Machine-learning estimates, not calculations

| Crystal | Theory | Work of separation per unit area [J/m²] |
|---|---|---|
| PdGe(101) with a VNi3(001) overlayer | ML-r²SCAN+rVV10 | 3.67 |